- monoclinic Bi2 In1 K1 Mg1 (11$\bar{2}$) (P2/m): ML-r2SCAN+rVV10 surface energy 0.40 J/m2
- Ta2WMo3 (P-3m1): ML-r2SCAN, quasi-harmonic to first order average linear CTE at 300 K (r2SCAN) 5.3 ppm/°C
- monoclinic Ce2 O7 Sn2 (P2$_1$/c): ML-r2SCAN meta-GGA (remark: without LO-TO splitting) highest optical phonon frequency at Γ 746 cm-1
- monoclinic Cr2 Mn1 Ni1 O8 (P2$_1$), neutral Mn vacancy, Mn-rich regime: ML-r2SCAN meta-GGA formation energy E$_f$ 7.22 eV
- orthorhombic Se3 Sn1 Zr1 (Pnma), Sn_Zr–Zr_Sn double antisite, charge: 0: ML-r2SCAN+rVV10 energy required to interchange two atoms on nearby lattice sites 1.90 eV
- Zr2Ta4S (P4/nmm): ML-r2SCAN meta-GGA plasma energy 3.89 eV
- tetragonal Ge4 W3 (114) (I4/mmm): ML-r2SCAN meta-GGA work function φ 4.53 eV
- tetragonal Ca2 Ga1 Ir4 P3 (P$\bar{4}$m2): ML-r2SCAN meta-GGA shear modulus G 66 GPa
- Ga$_2$AsP(100) [zincblende (110)] deposited on aluminum phosphate (0001): ML-r2SCAN+rVV10 with HSE06 band edges barrier height for holes going from Ga$_2$AsP to AlPO$_4$ 3.62 eV
- Nb3Zn on amorphous Al2O3: ML-r2SCAN meta-GGA (remark: a learned potential made the glass; this method failed a lab check) effective work function (EWF) 3.91 eV
- glassy SiAlHfON (16.1 at.% Si, 12.5 at.% Al, 11.7 at.% Hf, 30.5 at.% O and 29.3 at.% N): ML-r2SCAN+rVV10 (remark: a learned potential made the glass) material density 5.28 g/cm3
- orthorhombic Ba2 C2 F3 O6 Zn1 (Pbcn): ML-r2SCAN meta-GGA electron band mass 11.1 m0
- monoclinic Be1 Mg5 S8 Zn2 (Cm): ML-r2SCAN meta-GGA ion-clamped dielectric constant (r²SCAN) 4.28
- orthorhombic aluminum antimonide (AlSb) (Pbam), temperature: 300: ML-r2SCAN+rVV10 direction-averaged phonon thermal conductivity of the isotopically pure crystal at 300 K from the Boltzmann transport equation with r2SCAN 21.9 W m⁻¹ K⁻¹
- hexagonal Ca1 Ga2 Ni3 (P6/mmm): ML-r2SCAN meta-GGA shear modulus G 67 GPa
- monoclinic Ga1 O6 Sb3 (P2$_1$/c): ML-r2SCAN meta-GGA high-frequency relative permittivity 5.05